Surrogate-model predictions for possibly hypothetical materials (not simulated directly).

Calculations on a-(In2O3)0.459(WO3)0.496(Ga2O3)0.045 with ML-r²SCAN+rVV10 (remark: a learned potential made the glass) yield a density of 6.71 g/cm³.
Calculations on a-Ge6Si15Te79 with ML-r²SCAN+rVV10 (remark: a learned potential made the glass) yield a density of 5.05 g/cm³.
With ML-r²SCAN+rVV10, we obtain for a-In15Si18Te67 (remark: a learned potential made the glass) a density of 4.98 g/cm³.
Calculations on Co64Zr9B27 metallic glass with ML-DFT-r2SCAN (remark: a learned potential made the glass) yield a density of 7.91 g/cm³.
With ML-DFT-r2SCAN, we obtain for Cu78Ta22 metallic glass (remark: a learned potential made the glass) a density of 11.26 g/cm³.
With ML-r²SCAN+rVV10, we obtain for a-Si0.75B0.25O1.532N0.229 (remark: a learned potential made the glass) a density of 2.20 g/cm³.
With ML-r²SCAN+rVV10, we obtain for amorphous Cr58Y23P19 oxide (remark: a learned potential made the glass) a density of 4.13 g/cm³.
With ML-r²SCAN+rVV10, we obtain for a-(Sc2O3)0.471(SiO2)0.529 (remark: a learned potential made the glass) a density of 3.28 g/cm³.
Calculations on amorphous Fe53Co35B12 with ML-DFT-r2SCAN (remark: a learned potential made the glass) yield a density of 7.88 g/cm³.
Calculations on a-(Nb2O5)0.376(ZrO2)0.582(Ta2O5)0.043 with ML-r²SCAN+rVV10 (remark: a learned potential made the glass) yield a density of 5.06 g/cm³.
With ML-r²SCAN+rVV10, we obtain for a-In22Ge17Te61 (remark: a learned potential made the glass) a density of 5.64 g/cm³.
Calculations on a-(Al2O3)0.35(La2O3)0.276(HfO2)0.374 with ML-r²SCAN+rVV10 (remark: a learned potential made the glass) yield a density of 5.92 g/cm³.